trigonal CsTlIrF6 (space group No. 149) | ML-r²SCAN | predicted minimum direct band gap: 0.5 eV
ErCO3F (space group P-1) | ML-HSE06 (remark: 4f levels left out) | predicted minimum direct band gap: 7.3 eV
monoclinic Y2Mn2O5 (space group No. 8) | ML-r²SCAN+U | predicted minimum direct band gap: 2.4 eV
monoclinic GaO(NH2) (space group No. 3) | ML-r²SCAN+rVV10 | predicted minimum direct band gap: 3.3 eV
monoclinic Mg2CeMoO6 (space group No. 14) | ML-r²SCAN+U | predicted minimum direct band gap: 0.8 eV
Sr4CaAu2O8 (space group I4/mmm) | ML-HSE06 | predicted minimum direct band gap: 3.0 eV
triclinic RbInGe4Se5S (space group No. 1) | ML-r²SCAN+rVV10 | predicted minimum direct band gap: 1.6 eV
orthorhombic TaNbO2NF3 (space group No. 62) | ML-r²SCAN+rVV10 | predicted minimum direct band gap: 2.6 eV
tetragonal HgB2S4 (space group No. 82) | ML-PBEsol | predicted minimum direct band gap: 2.0 eV
monoclinic Ta5Ga5Se8O12 (space group No. 12) | ML-HSE06 | predicted minimum direct band gap: 1.8 eV
monoclinic Ba2Sr6CaBr18 (space group No. 4) | ML-r²SCAN | predicted minimum direct band gap: 5.1 eV
orthorhombic HoMn2F5 (space group No. 55) | ML-r²SCAN+U (remark: 4f levels left out) | predicted minimum direct band gap: 2.8 eV